Surrogate-model predictions

With surrogate r2SCAN+rVV10, we obtain for monoclinic Pt5Se4(001) on a cubic NaCl(100) substrate (remark: this method failed a lab check: work of separation) an interfacial work of separation of 0.37 J/m2.

With surrogate r2SCAN+rVV10, we obtain for P42/nmc ZrO2(101) on Cc Ga2S3(010) an interfacial work of separation of 0.56 J/m2.

Calculations on Fm-3m Pb(111) on Fd-3m Ca2Ta2O7(100) with surrogate r2SCAN+rVV10 (remark: this method failed a lab check: work of separation) yield an interfacial work of separation of 0.52 J/m2.

Calculations on orthorhombic CoGe2(110) on a hexagonal InN(11-20) substrate with surrogate r2SCAN+rVV10 (remark: this method failed a lab check: work of separation) yield an interfacial work of separation of 2.23 J/m2.